Learned estimates of DFT results for real and hypothetical materials (not first-principles results):

We ran ML-DFT (r2SCAN) on MgIrBi in No. 216 and found that its bulk modulus is 102 GPa.

When CaAsP in No. 5 is calculated with ML-DFT (r2SCAN), the bulk modulus is 47 GPa.